H1 O5 Sc1 Sr4(0001) surface [R-3m, no. 166]
functional: ML-DFT-r2SCAN
E$_{vac}$ − E$_{VBM}$: 4.7 eV

As1 Cl1 Mn1 S2(210) surface [Pnma, no. 62]
functional: ML-DFT-r2SCAN
E$_{vac}$ − E$_{VBM}$: 5.7 eV

Cu2 Li3 Nb5 O10(010) surface [P-1, no. 2]
functional: ML-DFT-r2SCAN
E$_{vac}$ − E$_{VBM}$: 3.3 eV

Bi4 O11 Ta2(010) surface [P-1, no. 2]
functional: ML-DFT-r2SCAN
E$_{vac}$ − E$_{VBM}$: 5.5 eV

Ca2 Ga1 O6 Ta1(001) surface [P2$_1$/m, no. 11]
functional: ML-DFT-r2SCAN
E$_{vac}$ − E$_{VBM}$: 6.0 eV

Ni1 O6 Pb2 Sr1(001) surface [P-1, no. 2]
functional: ML-DFT-r2SCAN
E$_{vac}$ − E$_{VBM}$: 4.4 eV

Fe1 S5 V2(010) surface [Cmcm, no. 63]
functional: ML-r²SCAN+U
E$_{vac}$ − E$_{VBM}$: 6.0 eV

germanium monosulfide(100) surface [Fm-3m, no. 225]
functional: ML-DFT-r2SCAN
E$_{vac}$ − E$_{VBM}$: 4.4 eV